Predictions of a model fitted to DFT for possibly hypothetical materials (not simulated directly).

crystal  space group  method  solar absorptance of an opaque sample [%]
BeNi₂Se₃  P3̄m1  ML-r²SCAN  45